Estimated by a model fitted to DFT

surrogate r²SCAN+rVV10 gives CuAu(101) on LaInO3(010) (orthorhombic perovskite structure) (remark: this method failed a lab check: a work of adhesion's change between two substrates) a work of separation of 1.7 J/m².
surrogate r²SCAN+rVV10 predicts that cubic Y$_{2}$C$_{3}$(110)/cubic Ni$_{3}$Ge(110) has a work of separation of 3.5 J/m².